Surrogate-model predictions

compound & space group & case & theory & result \\
\hline
hexagonal BN & - & F–K complex (F_N–K_i) & ML-HSE06 hybrid DFT & pair binding energy (> 0 is attractive) for neutral pair from neutral constituents 2.75 eV \\
baddeleyite (ZrO2) & - & Ba–In complex (Ba_Zr–In_Zr) & surrogate HSE06 hybrid DFT & pair binding energy (> 0 is attractive) for E_F at midgap -0.1 eV \\
alpha-Al2O3 & - & As–Na complex (As_O–Na_Al) & ML-predicted HSE06 hybrid DFT & pair binding energy (> 0 is attractive) for neutral pair from neutral constituents 4.53 eV \\
wurtzite GaN & P63mc & C on Ga's site next to F on N's site & estimated HSE06 hybrid DFT & pair binding energy (> 0 is attractive) for E_F at the VBM 0.52 eV \\
monoclinic HfO2 & P21/c & W–Ni complex (W_Hf–Ni_i) & estimated HSE06 hybrid DFT & pair binding energy (> 0 is attractive) for W_Hf⁻ + Ni_i⁻ -> (W_Hf-Ni_i)²⁻ 0.92 eV \\
monoclinic ZrHfO4 & Pc & P–Ta complex (P_O–Ta_Zr), modeled as an ordered alloy & surrogate HSE06 hybrid DFT & pair binding energy (> 0 is attractive) for P_O⁻ + Ta_Zr⁻ -> (P_O-Ta_Zr)²⁻ 0.58 eV \\
α-Ge & - & Au–Si complex (Au_Ge–Si_Ge) & surrogate HSE06 hybrid DFT & pair binding energy (> 0 is attractive) for E_F at the CBM -0.06 eV \\
Si-I & - & N–Mn complex (N_Si–Mn_i) & surrogate HSE06 hybrid DFT & pair binding energy (> 0 is attractive) for N_Si⁻ + Mn_i⁺ -> (N_Si-Mn_i)⁰ 2.25 eV \\
alpha-quartz SiO2 & P3221 & Ga on O's site next to interstitial Cu & ML-predicted HSE06 hybrid DFT & pair binding energy (> 0 is attractive) for Ga_O⁰ + Cu_i⁺ -> (Ga_O-Cu_i)⁺ 1.45 eV \\
4H-SiC & - & vanadium replacing Si adjacent to interstitial Fe & ML-estimated HSE06 hybrid DFT & pair binding energy (> 0 is attractive) for vanadium_Si⁰ + Fe_i⁺ -> (vanadium_Si-Fe_i)⁺ 0.96 eV \\
rutile GeO2 & P42/mnm & Nb on Ge's site next to interstitial Li & surrogate HSE06 hybrid DFT & pair binding energy (> 0 is attractive) for neutral pair from neutral constituents -0.22 eV \\
β-Ga2O3 & - & Al–Sb complex (Al_Ga–Sb_Ga) & estimated HSE06 hybrid DFT & pair binding energy (> 0 is attractive) for neutral pair from neutral constituents 0.04 eV \\